Machine-learning estimates, not calculations

Q: What does ML-r²SCAN+rVV10 give for cubic LuMg(111)/rock-salt NaI(100) (remark: this method failed a lab check: work of separation)?
A: The work of separation is 0.57 J/m².

Task: estimate the ML-r²SCAN+rVV10 result for cubic BaSe(100)/orthorhombic CaBr2(100).
Answer: work of separation 0.19 J/m²

Q: What does ML-r²SCAN+rVV10 give for tetragonal Ti5Si4(101)/cubic PbTe(110) (remark: this method failed a lab check: work of separation)?
A: The work of separation is 1.49 J/m².

Task: estimate the ML-r²SCAN+rVV10 result for Chevrel-phase Mo3Te4(10-11)/rhombohedral ZnPdF6(01-12) (remark: this method failed a lab check: work of separation).
Answer: work of separation 0.75 J/m²

Q: What does ML-r²SCAN+rVV10 give for Fm-3m LaSe(100) on Pnma AlO2H(100) (remark: this method failed a lab check: work of separation)?
A: The work of separation is 0.84 J/m².

Task: estimate the ML-r²SCAN+rVV10 result for Im-3m Nb(110) on Pm-3m HoTl(100).
Answer: work of separation 3.08 J/m²

Q: What does ML-r²SCAN+rVV10 give for B2 VTc(100)/L12 Ni3Si(100)?
A: The work of separation is 5.16 J/m².

Task: estimate the ML-r²SCAN+rVV10 result for tetragonal MnIr(112)/tetragonal Ba4Sb2O(101) (remark: this method failed a lab check: work of separation).
Answer: work of separation 1.66 J/m²

Q: What does ML-r²SCAN+rVV10 give for rhombohedral MgPSe3(0001)/rhombohedral KPrO2(0001)?
A: The work of separation is 0.35 J/m².

Task: estimate the ML-r²SCAN+rVV10 result for cubic TiRu(110)/tetragonal Ta2Si(211).
Answer: work of separation 4.85 J/m²

Task: estimate the ML-r²SCAN+rVV10 result for cubic Fe(110)/zircon-type TbVO4(100) (remark: this method failed a lab check: work of separation).
Answer: work of separation 1.43 J/m²

Q: What does ML-r²SCAN+rVV10 give for tetragonal TiGa3(112)/hexagonal Ti(0001)?
A: The work of separation is 4.02 J/m².